These calculated values have been blurred a little, so none is exact.

For reference, the approximate r2SCAN with HSE06 band edges n-type Schottky barrier height for AlP(001) covered by CaSi (remark: this method failed a lab check: a barrier's change between two contacts on one III–V crystal; this method failed a lab check: a barrier's change between two nitrides or other such compounds on Si or Ge) is 0.50 eV.
Note that the approximate HSE association energy (neutral defects, isolated defects minus complex) for Ga on As's site next to Mg on Ga's site in zinc-blende GaAs (F-43m) is about 1.23 eV.
The association energy (($\mathrm{N_{O}}$-$\mathrm{Si_{Hf}}$)′′′ from $\mathrm{N_{O}}$′ + $\mathrm{Si_{Hf}}$′′, isolated defects minus complex) that approximate HSE assigns to the Si-N pair ($\mathrm{Si_{Hf}}$–$\mathrm{N_{O}}$) in ferroelectric orthorhombic HfO$_2$ (remark: some electrons of N_O–Si_Hf(-3) may be the host's own) is -0.7 eV.
If you need the hole barrier from antimonene into WSe$_2$ for a WSe$_2$/antimonene van der Waals heterostructure (remark: this method failed a lab check: barrier for holes), approximate r2SCAN+rVV10 with HSE06 band edges gives 0.48 eV.
Property: association energy (($\mathrm{Cd_{Ga}}$-$\mathrm{Fe_{Ga}}$)′ from $\mathrm{Cd_{Ga}}$′ + $\mathrm{Fe_{Ga}}^{×}$, isolated defects minus complex); system: the Fe-Cd pair ($\mathrm{Fe_{Ga}}$–$\mathrm{Cd_{Ga}}$) in wurtzite GaN (P6$_3$mc); approximate r²SCAN value: -0.1 eV.
Using approximate HSE, we find that the bulk-to-interface segregation energy ΔE$_{seg}$ (In$_{0.5}$Al$_{0.5}$As bulk reference) for Bi in place of As at the interface of In0.5Al0.5As on In0.5Ga0.5As(001) (1.44×10¹⁴ per cm²) is about -0.12 eV.
The approximate r²SCAN prediction for the energy at the N site in the second atomic layer of GaN relative to the main interface site of AlN on (0001) GaN with C substitution for N at the interface (2.85 x 10^14 cm^-2) is 0.01 eV.
